crystal  symmetry  method  formation energy with SOC [eV/atom]
Sc<sub>4</sub>Co<sub>2</sub>MgIr  R-3m, No. 166  ML-DFT-r2SCAN  -0.40
Zr<sub>6</sub>MnCu<sub>3</sub>Rh<sub>8</sub>  P4mm, No. 99  ML-DFT-r2SCAN  -0.68
NbCo<sub>2</sub>Re  P4/mmm, No. 123  ML-DFT-r2SCAN  -0.01
CBa<sub>3</sub>PtO<sub>6</sub>  R-3c, No. 167  ML-DFT-r2SCAN  -2.22